Estimated by a model fitted to DFT

Calculations on Pm-3n Mo3Si(111) on Pm-3n W(111) with estimated r2SCAN+rVV10 yield a work of separation of 6.7 J/m².
With estimated r2SCAN+rVV10, we obtain for Sn$_{2}$S$_{3}$(101) grown on Sb$_{2}$S$_{3}$(101) a work of separation of 0.3 J/m².
With estimated r2SCAN+rVV10, we obtain for P42/mnm TaO2(110) on P63/mmc VP(10-10) a work of separation of 1.3 J/m².
With estimated r2SCAN+rVV10, we obtain for Mo$_{5}$Si$_{3}$(110) grown on LaCd(110) a work of separation of 2.6 J/m².